Estimates for ideal, clean interfaces

P42/ncm AuI(001) on Fd-3m Ge(100) was studied in ML-predicted r2SCAN+rVV10, where its interface separation energy equals 0.32 J m-2.
Pm-3n W(111) on Pm-3n Mo3Ga(111) was studied in ML-predicted r2SCAN+rVV10, where its interface separation energy equals 6.7 J m-2.
Within ML-predicted r2SCAN+rVV10, YVO4(110) covered by Mg(0001) (remark: this method failed a lab check: a work of adhesion's change between two substrates) is found to have a work of interfacial separation per unit area of 0.83 J m-2.
Within ML-predicted r2SCAN+rVV10, hexagonal Pt2Si3(0001)/monoclinic MoO2(100) is found to have an interface separation energy of 2.12 J m-2.
Within ML-predicted r2SCAN+rVV10, pyrite-type PdSb2(110)/cubic CoGa(110) is found to have an interface separation energy of 1.95 J m-2.
Within ML-predicted r2SCAN+rVV10, cementite-type Cr3C(001)/orthorhombic CrB(111) is found to have an interface separation energy of 6.2 J m-2.
R-3m Ti5Al2C3(0001) on Pm-3m ScPt3(111) was studied in ML-predicted r2SCAN+rVV10, where its interface separation energy equals 4.8 J m-2.
Within ML-predicted r2SCAN+rVV10, C2/m Hf2Te(001) on Cmcm ZrGe2(001) is found to have an interface separation energy of 1.73 J m-2.